Estimated by a model fitted to DFT

1. monoclinic HfO₂, copper–nitrogen complex (Cu_Hf–Nᵢ): ML-estimated HSE06 E_bind for Cu_Hf (q = -2) + Nᵢ (q = +2) → (Cu_Hf-Nᵢ) (q = 0) (energy released on pairing) 2.72 eV